Task: estimate the ML-r2SCAN with HSE06 band edges result for interstitial Cu in lutetium sulfide (space group Pbcn, No. 60) (remark: further charges may be stable).
Answer: transition level ε(+1/0) measured down from the CBM 0.06 eV

Task: estimate the ML-r2SCAN with HSE06 band edges result for a Ni substitutional on Sc in O6ScY3 (space group Cmc2_1, No. 36) (remark: further charges may be stable).
Answer: transition level ε(+1/0) measured down from the CBM 4.47 eV

Q: What does ML-hybrid DFT (HSE06) give for a Dy substitutional on Ba in B2Ba2MgO6 (space group R-3m, No. 166) (remark: further charges may be stable; 4f levels left out)?
A: The transition level ε(+1/0) measured down from the CBM is 2.04 eV.

Task: estimate the ML-DD-RSH-CAM result for a P-on-Ga antisite in ordered Ga0.25In0.75P (space group P-43m, No. 215) (remark: further charges may be stable).
Answer: transition level ε(+1/0) measured down from the CBM 0.44 eV